Approximate values from a learned model for real and hypothetical materials:

formula, symmetry, functional, remark, result
Ta2Ni4Cu2O11, "C2/m, No. 12", ML-HSE06, -, predicted band gap 2.95 eV
"amorphous YSiON (22.9 at.% Y, 21.1 at.% Si, 15.1 at.% O and 40.9 at.% N)", -, ML-r2SCAN, a learned potential made the glass, static dielectric constant 15.9